Estimates, from a fitted model

ML-estimated a-axis lattice constant [angstroms]
Pd₀.₅Ru₀.₅ [Fm-3m, no. 225]: 3.218
TeS1.2O1.8 [R-3c]: 8.74
LaNi₂Cu₂C [I4/mmm, no. 139]: 4.110
Cs₃Nb₈O₂₁ [P6₃/mcm, no. 193]: 8.86
CeCd₀.₆₉₃Zn₀.₀₀₇Sb₂ [P4/nmm, no. 129]: 5.440
Ca(CeSb3)4 [Im-3]: 8.89
TiMg₀.₈₅Al₀.₁₅Ga [P-62m, no. 189]: 7.68
SrLi₀.₈H₀.₂N [P4₂/mmc, no. 131]: 5.197